Machine-learning estimates, not calculations

Crystal, Symmetry, Case, Theory, Result
4H-silicon carbide, -, pair made of vanadium on the Si site and Cr on the C site, ML-HSE06 hybrid DFT, "binding energy (Cr_{C}[0] + vanadium_{Si}[0] ⇌ (Cr_{C}-vanadium_{Si})[0], energy cost of separating the pair) 1.19 eV"
diamond cubic Si, Fd-3m, "interstitial Cr next to interstitial vanadium (V, which isn't a vacancy)", ML-estimated HSE06 hybrid DFT, "binding energy (Cr_{i}[+1] + vanadium_{i}[0] ⇌ (Cr_{i}-vanadium_{i})[+1], energy cost of separating the pair) 1.03 eV"
low quartz (silica), -, pair made of Y on the Si site and Re on the Si site, ML-predicted HSE06 hybrid DFT, "binding energy (n-type limit, E_F = E_c, energy cost of separating the pair) -0.35 eV"
baddeleyite-type hafnium oxide, -, pair made of a N interstitial defect and N on the O site, estimated HSE06 hybrid DFT, "binding energy (n-type limit, E_F = E_c, energy cost of separating the pair) -0.56 eV"
wurtzite gallium nitride, -, pair made of the N vacancy and a N antisite on the Ga site, ML-predicted HSE06 hybrid DFT, "binding energy (neutral defects, energy cost of separating the pair) 2.93 eV"
monoclinic ZrO2, P21/c, vacancy of O next to a vacancy of O, ML-estimated HSE06 hybrid DFT, "binding energy (V_{O}[0] + V_{O}[0] ⇌ (V_{O}-V_{O})[0], energy cost of separating the pair) 0.12 eV"
beta-gallium oxide, -, pair made of interstitial Ga and an O antisite on the Ga site, ML-predicted HSE06 hybrid DFT, "binding energy (O_{Ga}[0] + Ga_{i}[+3] ⇌ (O_{Ga}-Ga_{i})[+3], energy cost of separating the pair) 2.23 eV"